## BaCu4P10 in P1
ML-r2SCAN results
bulk modulus B0: 73 GPa

## LiLa3Mn in Cmcm
ML-r²SCAN+rVV10 results
bulk modulus B0: 25.8 GPa

## BaYW2ON5 in Cm
ML-r2SCAN results
bulk modulus B0: 116 GPa

## Ni2Se3O8 in C2/c
ML-r²SCAN+U results
bulk modulus B0: 53 GPa

## YCu2Zn3 in P6/mmm
ML-r2SCAN results
bulk modulus B0: 107 GPa

## Mg6Si2N in Fm-3m
ML-PBEsol results
bulk modulus B0: 67 GPa

## Co3ZnGa4 in R3
ML-r²SCAN+rVV10 results
bulk modulus B0: 147 GPa

## KNa3In4Te8 in Pccm
ML-r²SCAN+rVV10 results
bulk modulus B0: 24.5 GPa

## Eu8P3Se4S in R-3m
ML-r2SCAN results
bulk modulus B0: 53 GPa

## La5Sn2Bi in I4/mcm
ML-r2SCAN results
bulk modulus B0: 46.8 GPa

## ZnScNb2N5 in P2/m
ML-r²SCAN+rVV10 results
bulk modulus B0: 200 GPa

## AgMgAsO4 in P4/mbm
ML-r2SCAN results
bulk modulus B0: 108 GPa

## RaNbN3 in P4
ML-r2SCAN results
bulk modulus B0: 73 GPa

## CaLu2HfSe6 in C2
ML-r2SCAN results
bulk modulus B0: 39.9 GPa

## NiAuSi2 in P-3m1
ML-r2SCAN results
bulk modulus B0: 150 GPa

## La5Y2ZnNi6Ru3 in P3m1
ML-r2SCAN results
bulk modulus B0: 81 GPa